# Estimates from a network trained on simulations for real and hypothetical materials (not calculations)

ML-r²SCAN+rVV10 predicts that Nd5S7 (P4_2/mmc, No. 131) has a solar absorptance α_s (opaque) of 74.3 %.
ML-r²SCAN predicts that Ca6Ti4AlCo5Ag22 (P4/mmm, No. 123) has an average interband ε₂ between 800 and 2500 nm of 42.0.
ML-r²SCAN gives CuSnO3 (R-3) a net magnetization of 0.000 μ_B/atom.
ML-r²SCAN+U predicts that BaC2O4 (I422, No. 97) has an elastic stiffness C44 of 7.6 GPa.
ML-r²SCAN+rVV10 gives anti-rutile-structured Ti2N(101) covered by Ir(001) (remark: this method failed a lab check) a θ_c of 65 degrees.
ML-r²SCAN predicts that ordered LaNi2Sn0.5Ge1.5 (C2/m, No. 12) has a spectral reflectance R(λ) at 450 nm of 39.5 %.
ML-r²SCAN+rVV10 gives ScOCl (Cm) (at 300 K) a median free path ℓ of the phonons that carry heat of 15.1 nm.
ML-r²SCAN+U shifted to the HSE06 gap predicts that SrMn(VO4)2 (P-1, No. 2) has a refractive index at a wavelength of 589 nm of 2.26.